Estimates, from a fitted model

# ML-estimated thermal conductivity κ [W/(cm K)]; ML-estimated highest phonon frequency [THz]; ML-estimated Debye temperature [kelvin]
Sr3Bi2 0.0102 4.03 160
TiC0.893N0.057 0.377 19.7 930
Sr3Cu5Pd4 0.64 6.65 250
RbCuF3 0.0203 14.5 300
CrGeSe3 0.0278 10.4 230
NaMgNiBi2 0.075 7.84 160
Yb0.92Dy0.08B6 0.175 39.3 540
NaGd(WO4)2 0.0293 27.1 330